Neural-network predictions for real and hypothetical materials.

SrCa2In6O12 (#174) by ML-r2SCAN => electronic permittivity 4.19
a-B2O3-La2O3-SiO2 (24.3 mol% La2O3 and 19.8 mol% SiO2, balance B2O3) by ML-r2SCAN (remark: a learned potential made the glass) => static dielectric constant 9.5
CsInSiTe4 (#2) by ML-r2SCAN+rVV10 => shear modulus 6.4 GPa
La(111) on Hf-ended SrHfO3(010) (orthorhombic perovskite structure) by ML-r2SCAN+rVV10 with HSE06 band edges => electron barrier 1.09 eV
Zn2AuSbO6 (#24) by ML-r2SCAN+rVV10 => bulk modulus 146 GPa
RhBi on O-terminated diamond(001) by ML-r2SCAN => interface energy -1.34 J/m²
Be5Co10Se24 (#164) by ML-r2SCAN, quasi-harmonic to first order => mean linear thermal expansion at 300 K by r2SCAN 9.7 10⁻⁶/K
RbCdBrCl2 (102) (#123), from the bulk band edges by ML-HSE06 => ionization potential 7.48 eV
Mo4N2H (#164) by ML-PBEsol => resistivity at 300 K 16.8 μΩ cm
amorphous Hf77Zr17Al6 oxide by ML-r2SCAN+rVV10 (remark: a learned potential made the glass) => formation energy -3.70 eV/atom
DyNi3As2 (100) (#12) by ML-RPBE => adsorption energy of OH by RPBE -1.23 eV
Sr2Ag6Si5 (#139) by ML-r2SCAN => resistivity at 300 K 19.4 μΩ cm
K0.5Ag0.5NbO3/PbZr0.25Ge0.75O3 heterojunction, (001) orientation, at the in-plane lattice constant of SrTiO3 by an ML model of a dielectric-dependent hybrid + SOC (remark: this method failed a lab check) => electron barrier from the first layer into the second 0.92 eV
Sc3P2N (#164) by ML-r2SCAN => plasma frequency 2.12 eV
Cd2Al2S5 (P-3m1), (0001) surface by an ML model of the study of adsorption in HSE06+D4 (starting from r2SCAN's structures) => adsorption energy of H by HSE06+D4 1.82 eV
RbYbCr2CoF12 (#2) by ML-r2SCAN+U => predicted band gap 0.59 eV
C6H14N8O2 (C2/c), (001) surface, from the bulk band edges by ML-r2SCAN => ionization potential 6.30 eV
Ba2MnZn2P2O2 (I4/mmm) by ML-r2SCAN => predicted band gap 0.20 eV
bismuth(III) oxide (Bi2O3) (#12), O(Bi), under the most favorable growth conditions for the defect by ML-r2SCAN+rVV10 with HSE06 band edges (remark: further charges may be stable) => formation energy with Fermi level in mid gap 2.61 eV
Os3Sn/HfO2 by ML-r2SCAN (remark: a learned potential made the glass) => unrelaxed work of separation 0.55 J/m²
Ti3AlC4 (210) (#221) by an ML model of the study of adsorption in HSE06 (starting from r2SCAN's structures) => adsorption energy of H by HSE06 -1.35 eV
La5Si3/4H-SiC(000-1) interface by ML-r2SCAN => interface energy 1.50 J/m²
Ti2Nb4Si2Ge3 (#63) by ML-r2SCAN => resistivity at 300 K 55 μΩ cm
Tl2ThSnS4 (#10) by ML-r2SCAN+rVV10 => shear modulus 20.5 GPa
amorphous Zr0.6Al0.4O0.72N0.72 on GaN by ML-r2SCAN with hybrid band edges (remark: a learned potential made the glass; this method failed a lab check) => electron barrier 0.71 eV
Cd8As2S5 (C2/m), (31-4) surface by ML-r2SCAN => surface energy 0.38 J/m²
Ti5NbAl5Rh4 (P4/mmm) by ML-r2SCAN => energy of formation -0.75 eV per atom
hexagonal CdS(11-20) with an OsAs2(010) overlayer by ML-r2SCAN+rVV10 with HSE06 band edges => valence offset (film less substrate) 0.82 eV
KAgO(110) with an AlSb(100) overlayer by ML-r2SCAN+rVV10 with HSE06 band edges => valence offset (film less substrate) 2.24 eV
Cs2Ti4O9 (P1) by ML-HSE06 (remark: without LO-TO splitting) => top optical phonon 943 cm⁻¹
Mg3Ga2S6 (11-20) (#146) by ML-r2SCAN => surface energy 0.54 J/m²
ZnVO(PO4) (#6) by ML-r2SCAN+U => shear modulus 52 GPa